Machine-learning estimates, not calculations

crystal  space group  case  functional  remark  result
tetragonal SrTiO3  I4/mcm  La on Ti's site next to Zr on Ti's site  estimated hybrid DFT (HSE06)  -  pairing energy (positive = bound) for neutral defects -0.13 eV
wurtzite gallium(III) nitride  -  complex formed by the Li interstitial and the Ni interstitial  ML-estimated hybrid DFT (HSE06)  -  pairing energy (positive = bound) for Liᵢ¹⁺ + Niᵢ⁰ → (Liᵢ–Niᵢ)¹⁺ 0.22 eV
C (carbon)  Fd-3m, no. 227  complex formed by a substitutional In atom and the K interstitial  ML-estimated hybrid DFT (HSE06)  -  pairing energy (positive = bound) for In_{C}¹⁻ + Kᵢ¹⁺ → (In_{C}–Kᵢ)⁰ 1.41 eV
CdTe  F-43m  N migration by the vacancy mechanism, zinc-blende, on Te's site, paired with a vacancy of Te, charge +1  estimated DFT (r2SCAN)  -  migration barrier 1.5 eV
α-quartz germania  P3₁21, no. 152  complex formed by a C-for-O substitution and the C interstitial  ML-predicted hybrid DFT (HSE06)  -  pairing energy (positive = bound) for neutral defects 4.02 eV
zinc-blende ZnS  -  diffusion of the W_{Zn}-v_{Zn} complex, -2 charge state  surrogate hybrid DFT (HSE06)  -  migration barrier 1.75 eV
4H-silicon carbide  -  complex formed by a Sb-for-C substitution and a Te-for-C substitution  ML-hybrid DFT (HSE06)  shallow levels aren't counted  (3+/1+) charge transition level below the CBM 1.18 eV
α-aluminum oxide  R-3c, no. 167  complex formed by an Ag-for-Al substitution and an Al vacancy defect  ML-hybrid DFT (HSE06)  shallow levels aren't counted  (1-/2-) charge transition level above the VBM 1.77 eV
ZrSiO₄ (zirconium orthosilicate)  I4₁/amd, no. 141  complex formed by a B-for-Zr substitution and the Cl interstitial  surrogate hybrid DFT (HSE06)  -  pairing energy (positive = bound) for neutral defects 4.5 eV
monoclinic ZrO2  P21/c  I on O's site next to Zn on Zr's site  surrogate hybrid DFT (HSE06)  shallow levels aren't counted  (1-/2-) charge transition level above the VBM 5.15 eV
fluorite-type calcium fluoride  -  Be interstitial migration, +2 charge state  ML-predicted hybrid DFT (HSE06)  -  migration barrier 0.94 eV
beta-Ga2O3  C2/m  As on O's site next to interstitial Li  ML-estimated hybrid DFT (HSE06)  -  pairing energy (positive = bound) for As_{O}⁵⁺ + Liᵢ¹⁺ → (As_{O}–Liᵢ)⁶⁺ -1.33 eV
alpha-germanium  -  complex formed by a substitutional Bi atom and the Cr interstitial  ML-hybrid DFT (HSE06)  -  pairing energy (positive = bound) for Bi_{Ge}¹⁺ + Crᵢ¹⁺ → (Bi_{Ge}–Crᵢ)²⁺ -0.15 eV
sinoite (disilicon dinitride oxide)  -  complex formed by an I-for-O substitution and a Li-for-Si substitution  ML-estimated hybrid DFT (HSE06)  shallow levels aren't counted  (2+/1+) charge transition level above the VBM 0.89 eV
hexagonal lanthana  -  diffusion of the As_{O}-v_{O} complex, +1 charge state  surrogate DFT (r2SCAN)  -  migration barrier 1.95 eV
beta-silicon nitride  -  complex formed by a Nb-for-Si substitution and a Se-for-N substitution  ML-predicted hybrid DFT (HSE06)  -  pairing energy (positive = bound) for neutral defects 2.26 eV
wurtzite aluminum nitride  P6₃mc, no. 186  complex formed by a Mn-for-Al substitution and a Zr-for-Al substitution  ML-estimated hybrid DFT (HSE06)  shallow levels aren't counted  (3+/2+) charge transition level above the VBM 0.03 eV
monoclinic hafnia  -  complex formed by a P-for-O substitution and the Li interstitial  ML-hybrid DFT (HSE06)  shallow levels aren't counted  (4+/2+) charge transition level above the VBM 2.19 eV
cubic yttria  Ia-3, no. 206  complex formed by an Al-for-Y substitution and a Se-for-O substitution  ML-hybrid DFT (HSE06)  shallow levels aren't counted  (2+/0) charge transition level above the VBM 1.63 eV
HfZrO₄ (HZO)  Pc, no. 7  complex formed by a La-for-Zr substitution and a Zr vacancy defect, an ordered alloy  ML-predicted hybrid DFT (HSE06)  shallow levels aren't counted  (1-/2-) charge transition level above the VBM 1.84 eV
anatase titania  -  Co interstitial migration, +1 charge state  estimated hybrid DFT (HSE06)  -  migration barrier 0.83 eV
diamond cubic silicon  -  complex formed by a substitutional Sb atom and the Cu interstitial  surrogate hybrid DFT (HSE06)  shallow levels aren't counted  (1+/0) charge transition level above the VBM 0.89 eV
bcc niobium metal  -  diffusion of the Mg_{Nb}-v_{Nb} complex  ML-estimated DFT (r2SCAN)  -  migration barrier 0.9 eV
InGaZnO₄ (IGZO)  P2/m, no. 10  complex formed by an Ag-for-In substitution and a W-for-In substitution, an ordered alloy  ML-hybrid DFT (HSE06)  shallow levels aren't counted  (1+/0) charge transition level below the CBM 0.26 eV